{"compound": "amorphous SiAlSrOx (Si:Al:Sr = 65:23:12)", "method": "ML-r2SCAN+rVV10", "remark": "a learned potential made the glass", "mass density [g/cm³]": 2.66}
{"compound": "amorphous Co–Ti–Ge–B (77 at.% Co, 8 at.% Ti, 11 at.% Ge and 4 at.% B)", "method": "ML-r²SCAN", "remark": "a learned potential made the glass", "mass density [g/cm³]": 8.34}
{"compound": "amorphous AlLaSiOx (Al:La:Si = 66:23:11)", "method": "ML-r2SCAN+rVV10", "remark": "a learned potential made the glass", "mass density [g/cm³]": 3.97}
{"compound": "amorphous S49Pt37In14 oxide", "method": "ML-r2SCAN+rVV10", "remark": "a learned potential made the glass", "mass density [g/cm³]": 4.80}
{"compound": "amorphous SiZnYOx (Si:Zn:Y = 58:24:18)", "method": "ML-r2SCAN+rVV10", "remark": "a learned potential made the glass", "mass density [g/cm³]": 3.48}
{"compound": "amorphous Ge33As29Se38", "method": "ML-r2SCAN+rVV10", "remark": "a learned potential made the glass", "mass density [g/cm³]": 4.67}
{"compound": "amorphous Si49Ba33B18 oxynitride with 6% N", "method": "ML-r2SCAN+rVV10", "remark": "a learned potential made the glass", "mass density [g/cm³]": 3.65}
{"compound": "amorphous TiSiTaOx (Ti:Si:Ta = 75:20:5)", "method": "ML-r2SCAN+rVV10", "remark": "a learned potential made the glass", "mass density [g/cm³]": 3.77}
{"compound": "amorphous Sb61Ni19Sn15Sr5 oxide", "method": "ML-r2SCAN+rVV10", "remark": "a learned potential made the glass", "mass density [g/cm³]": 5.89}
{"compound": "amorphous Ga–Sn–Ge–Se (13 at.% Ga, 5 at.% Sn, 7 at.% Ge and 75 at.% Se)", "method": "ML-r2SCAN+rVV10", "remark": "a learned potential made the glass", "mass density [g/cm³]": 4.52}
{"compound": "amorphous Ga–In–Se (44 at.% Ga, 14 at.% In and 42 at.% Se)", "method": "ML-r2SCAN+rVV10", "remark": "a learned potential made the glass", "mass density [g/cm³]": 5.27}
{"compound": "amorphous ZnSnGaOx (Zn:Sn:Ga = 62:27:11)", "method": "ML-r2SCAN+rVV10", "remark": "a learned potential made the glass", "mass density [g/cm³]": 5.95}
{"compound": "amorphous Ge–As–Se (25 at.% Ge, 11 at.% As and 64 at.% Se)", "method": "ML-r2SCAN+rVV10", "remark": "a learned potential made the glass", "mass density [g/cm³]": 4.19}
{"compound": "amorphous NbAlTiOx (Nb:Al:Ti = 45:32:23)", "method": "ML-r2SCAN+rVV10", "remark": "a learned potential made the glass", "mass density [g/cm³]": 4.06}
{"compound": "amorphous Si80Y20 oxynitride with 18% N", "method": "ML-r2SCAN+rVV10", "remark": "a learned potential made the glass", "mass density [g/cm³]": 3.09}
{"compound": "amorphous ScBZrOx (Sc:B:Zr = 47:28:25)", "method": "ML-r2SCAN+rVV10", "remark": "a learned potential made the glass", "mass density [g/cm³]": 3.94}
{"compound": "amorphous Al75P15Ta10 oxynitride with 40% N", "method": "ML-r2SCAN+rVV10", "remark": "a learned potential made the glass", "mass density [g/cm³]": 3.95}
{"compound": "amorphous HfZrNbOx (Hf:Zr:Nb = 70:17:13)", "method": "ML-r2SCAN+rVV10", "remark": "a learned potential made the glass", "mass density [g/cm³]": 8.16}
{"compound": "amorphous Al–Te–Se (28 at.% Al, 34 at.% Te and 38 at.% Se)", "method": "ML-r2SCAN+rVV10", "remark": "a learned potential made the glass", "mass density [g/cm³]": 4.55}
{"compound": "amorphous Te-La-O-N (cation ratio Te:La = 81:19, N/(N+O) = 0.2)", "method": "ML-r2SCAN+rVV10", "remark": "a learned potential made the glass", "mass density [g/cm³]": 5.55}
{"compound": "amorphous Ga–As–Se (43 at.% Ga, 10 at.% As and 47 at.% Se)", "method": "ML-r2SCAN+rVV10", "remark": "a learned potential made the glass", "mass density [g/cm³]": 4.88}
{"compound": "amorphous Ge–Sb–Te–Se (15 at.% Ge, 45 at.% Sb, 4 at.% Te and 36 at.% Se)", "method": "ML-r2SCAN+rVV10", "remark": "a learned potential made the glass", "mass density [g/cm³]": 5.43}
{"compound": "amorphous Al46Sn42In12 oxide", "method": "ML-r2SCAN+rVV10", "remark": "a learned potential made the glass", "mass density [g/cm³]": 5.35}
{"compound": "amorphous SiCaZrBOx (Si:Ca:Zr:B = 49:28:12:11)", "method": "ML-r2SCAN+rVV10", "remark": "a learned potential made the glass", "mass density [g/cm³]": 2.91}